Estimated by a model fitted to DFT

formula & symmetry & case & functional & remark & result \\
\hline
monoclinic HfO2 & - & Hf monovacancy in the first coordination shell of a single Hf vacancy & ML-predicted HSE06 & shallow levels aren't counted & ε(-3/-4) referenced to the valence band edge 2.26 eV \\
wurtzite GaN & P63mc & Ag on Ga's site next to Cd on Ga's site & ML-HSE06 & shallow levels aren't counted & thermodynamic +1/0 level above the valence band 0.08 eV \\
alpha-quartz SiO2 & - & interstitial H next to interstitial Na & ML-estimated HSE06 & shallow levels aren't counted & transition level above valence band (+2/0) 3.68 eV \\
wurtzite AlN & - & S_N-Co_i pair & ML-predicted HSE06 & shallow levels aren't counted & +2/+1 charge-state transition energy above the VBM 3.77 eV \\
diamond cubic Si & Fd-3m & Sb_Si-Co_i pair & ML-predicted HSE06 & shallow levels aren't counted & E(+1/0) − E_VBM 0.98 eV \\
3C-SiC & - & 1NN complex of Au at a site normally held by C with one K atom in place of a host Si atom & surrogate HSE06 & shallow levels aren't counted & location of ε(+1/0) above the valence band edge 0.56 eV \\
Hf0.5Zr0.5O2 in hafnia's polar orthorhombic form, with Hf and Zr in alternate (001) planes & - & Ga atom occupying a Zr site next to an O_i interstitial & surrogate HSE06 & shallow levels aren't counted & thermodynamic charge transition level (-3/-5) from the valence band 5.42 eV \\
β-Si3N4 & - & Ag on Si's site next to Sc on Si's site & estimated HSE06 & shallow levels aren't counted & transition level above valence band (-1/-2) 1.45 eV \\
β-Ga2O3 & - & P at a site normally held by Ga directly beside the O monovacancy & estimated HSE06 & shallow levels aren't counted & ε(+2/0) − E_V 3.49 eV \\
θ-Al2O3 & - & Mo_Al-Nb_Al complex & estimated HSE06 & shallow levels aren't counted & 0/-1 charge-state transition energy above the VBM 5.51 eV \\
rock-salt MgO & - & nearest-neighbour pair of the Co_i defect and an empty O lattice site & ML-predicted HSE06 & shallow levels aren't counted & transition level above valence band (+3/+2) 2.2 eV \\
monoclinic ZrO2 & - & Zr monovacancy in the first coordination shell of the Sc_Zr substitutional defect & surrogate HSE06 & shallow levels aren't counted & transition level above valence band (-3/-5) 2.26 eV \\
diamond-cubic Ge & Fd-3m & Pd on Ge's site next to Ti on Ge's site & ML-HSE06 & shallow levels aren't counted & thermodynamic charge transition level (0/-1) from the valence band 0.45 eV \\
zinc-blende CdTe & - & Al substituting for Cd paired with an extra, interstitial N atom & ML-predicted HSE06 & shallow levels aren't counted & position of the +2/+1 level above the VBM 0.04 eV \\
cubic diamond (C) & - & tin replacing a carbon atom beside bromine replacing a carbon atom & ML-estimated HSE06 & shallow levels aren't counted & (+3/+2) level measured from the valence band maximum 0.71 eV \\
hexagonal BN & - & nearest-neighbour configuration of Mg substituting for B and K at a site normally held by B & ML-HSE06 & shallow levels aren't counted & +2/+1 ionization level above the VBM 0.09 eV \\